{"formula": "Pm-3m SrTiO3(100) on P42/nmc ZrO2(100)", "xc": "ML-r²SCAN+rVV10 with HSE06 band edges", "VBO (SrTiO3 − ZrO2) [eV]": 0.6}
{"formula": "In4Bi3Sb", "sg": "I-42m", "case": "(110) surface", "xc": "ML-r2SCAN meta-GGA", "surface energy γ [J/m2]": 0.3}
{"formula": "rhombohedral CdHgO2", "sg": "#166", "case": "point defect C_O", "xc": "ML-r²SCAN with HSE06 band edges", "remark": "further charges may be stable", "transition level ε(0/1-) measured from the VBM [eV]": 2.0}
{"formula": "tetragonal IrRh2Ni", "sg": "#139", "xc": "ML-r2SCAN meta-GGA", "plasma frequency [eV]": 5.8}